Estimated by a model fitted to DFT

crystal & case & theory & remark & ε(-4/-6) above the valence band maximum [eV] \\
\hline
polar orthorhombic HfO2 & one Li atom in place of a host Hf atom and the P-on-Hf substitution side by side & estimated HSE06 & shallow levels aren't counted & 5.58 \\